Estimates for ideal, clean interfaces

crystal & theory & remark & result \\
\hline
Ru(0001) on TiSi(210) (FeB type) & surrogate r²SCAN+rVV10 & this method has passed no lab check, and failed one on pairs that react & interface separation energy 4.6 J/m² \\
C2/m TaSb2(001) on Im-3m Li(110) & surrogate r²SCAN+rVV10 & - & work of separation per unit area 2.2 J/m² \\
TiSi(110) [Pnma] covered by Ni₃Ge(100) [Pm3̄m] & surrogate r²SCAN+rVV10 & - & work of separation per unit area 4.8 J/m² \\
P6/mmm HfB2(0001) on Pmmn Cu3Al(100) & surrogate r²SCAN+rVV10 & - & work of separation per unit area 4.2 J/m² \\
AcOBr(001) [P4/nmm] covered by TaN(100) [Fm3̄m] & surrogate r²SCAN+rVV10 & this method failed a lab check: work of separation & work of separation per unit area 0.5 J/m² \\
Re(0001) on Sc-terminated ScB₂(112̄1) (aluminium diboride type) & surrogate r²SCAN+rVV10 & this method has passed no lab check, and failed one on pairs that react & interface separation energy 3 J/m² \\
Pm-3m Ti3AlC(100) on Im-3m Na(111) & surrogate r²SCAN+rVV10 & - & work of separation per unit area 0.9 J/m² \\
P4/mcc NbTe4(110) on P42/mnm ZnF2(110) & surrogate r²SCAN+rVV10 & this method failed a lab check: work of separation & work of separation per unit area 0.3 J/m² \\
Ag₃AsS₄(010) [Pmn2₁] covered by GaSe(0001) [P6₃/mmc] & surrogate r²SCAN+rVV10 & - & work of separation per unit area 0.3 J/m² \\
TaMoN(001) [P4/nmm] covered by IrSi(101) [Pnma] & surrogate r²SCAN+rVV10 & - & work of separation per unit area 1.9 J/m² \\
Cmcm CaTi2O4(010) on Pmn21 Cu2ZnSiS4(110) & surrogate r²SCAN+rVV10 & this method failed a lab check: work of separation & work of separation per unit area 1.3 J/m² \\
I-4 Zr3Te(101) on Cmcm InVO4(010) & surrogate r²SCAN+rVV10 & this method failed a lab check: work of separation & work of separation per unit area 3.2 J/m² \\
PrH₂(111) [Fm3̄m] covered by HfTe₅(010) [Cmcm] & surrogate r²SCAN+rVV10 & - & work of separation per unit area 1 J/m² \\
Ni(001) on B-ended ScB2(11−21) (aluminium diboride structure) & surrogate r²SCAN+rVV10 & this method has passed no lab check, and failed one on pairs that react & interface separation energy 4.9 J/m² \\
CsPbBr₃(100) [Pm3̄m] covered by Ta₂B(001) [I4/mcm] & surrogate r²SCAN+rVV10 & this method failed a lab check: work of separation & work of separation per unit area 1.4 J/m² \\
SrS(100) [Fm3̄m] covered by LaPd₃(111) [Pm3̄m] & surrogate r²SCAN+rVV10 & this method failed a lab check: work of separation & work of separation per unit area 0.9 J/m² \\